Machine-learning estimates, not calculations

At the ML-HSE06 level, the (Cr_i + As_Si) complex in alpha-quartz SiO2 in P3_221 shows an E_bind (Fermi level in the middle of the gap, positive if bound) of 1.85 eV.
According to ML-HSE06, the (Ge_i + La_Ge) complex in α-quartz GeO2 in P3_121 (remark: shallow levels aren't counted) has a transition level ε(+/2+) measured from the VBM of 0.73 eV.
According to ML-predicted HSE06, the (Fe_i + C_Hf) complex in monoclinic HfO2 has an E_bind (neutral defects, positive if bound) of 2.16 eV.
At the ML-estimated HSE06 level, the (Fe_i + F_i) complex in zinc-blende InP shows an E_bind (F_i⁰ + Fe_i⁺ ⇌ (F_i-Fe_i)⁺, positive if bound) of 0.88 eV.
According to ML-HSE06, Pt on Si's site next to interstitial Si in diamond cubic Si in Fd-3m has an E_bind (Pt_Si⁻ + Si_i⁰ ⇌ (Pt_Si-Si_i)⁻, positive if bound) of 2.42 eV.
According to ML-predicted r2SCAN, diffusion of the O_C-V_C complex in C in Fd-3m (diamond-cubic, 1- charge state) has a migration barrier of 5.73 eV.
At the surrogate HSE06 level, the (F_i + Y_In) complex in bixbyite In2O3 shows an E_bind (Y_In⁰ + F_i⁰ ⇌ (Y_In-F_i)⁰, positive if bound) of 0.48 eV.
According to estimated HSE06, Be on Ga's site next to Zr on Ga's site in InGaZnO4 in P2/m (an ordered alloy) has an E_bind (neutral defects, positive if bound) of 2.79 eV.
According to surrogate HSE06, the (N_i + Fe_i) complex in anatase (TiO2) has an E_bind (Fermi level at the host's own trapped hole's level, positive if bound) of -2.02 eV.
At the ML-estimated HSE06 level, the (Bi_C + B_C) complex in 3C-SiC in F-43m (remark: shallow levels aren't counted) shows a transition level ε(+/2+) measured from the VBM of 0.35 eV.
At the ML-predicted HSE06 level, the (K_i + C_B) complex in c-BN shows an E_bind (neutral defects, positive if bound) of 2.72 eV.
At the ML-estimated HSE06 level, the (Zr_Sc + P_O) complex in C-type Sc2O3 shows an E_bind (P_O⁵⁺ + Zr_Sc⁺ ⇌ (P_O-Zr_Sc)⁶⁺, positive if bound) of -1.1 eV.
At the ML-HSE06 level, the (Be_i + Y_Al) complex in wurtzite AlN in P6_3mc (remark: shallow levels aren't counted) shows a transition level ε(0/2+) measured from the VBM of 3.84 eV.
At the estimated HSE06 level, the (Cl_i + Si_Ge) complex in α-Ge (remark: shallow levels aren't counted) shows a transition level ε(0/+) measured from the VBM of 0.7 eV.
According to ML-HSE06, the (Sn_Al + C_O) complex in sapphire (Al2O3) (remark: shallow levels aren't counted) has a transition level ε(3-/-) measured from the VBM of 7.14 eV.
According to ML-estimated HSE06, the (Ta_Ga + Se_P) complex in zinc-blende GaP has an E_bind (Se_P⁺ + Ta_Ga⁰ ⇌ (Se_P-Ta_Ga)⁺, positive if bound) of 0.39 eV.